| Formula | Space group | Theory | Logarithmic derivative of the magnetic moment with respect to volume |
|---|---|---|---|
| La6FeSeSO11 | P4/nmm | ML-r²SCAN+U | 0.08 |
| Cs6NaMn2AgBr12 | No. 71 | ML-r²SCAN+U+rVV10 | 0.02 |
| Sr2Cu4Sn3Pd21Au4 | P2/m | ML-r2SCAN | 2.79 |
| Zr4Sc4InSiNi6 | No. 6 | ML-r2SCAN | 2.83 |
| CdCo2Mn4O12 | No. 1 | ML-r²SCAN+U+rVV10 | 0.30 |
| CoNiRhZn | No. 47 | ML-r2SCAN | 0.49 |
| GeCr3Se5 | No. 12 | ML-r2SCAN | 0.38 |
| C10H14MnN4O8 | No. 2 | ML-r²SCAN+rVV10 | -0.01 |
| Co2CuGa | P4/mmm | ML-r2SCAN | 1.06 |
| Zn2CoPd2 | No. 162 | ML-r2SCAN | 0.50 |
| Ca9NiMg2 | No. 123 | ML-r2SCAN | 0.86 |
| Zn3PdIrO6 | No. 15 | ML-r2SCAN | 0.33 |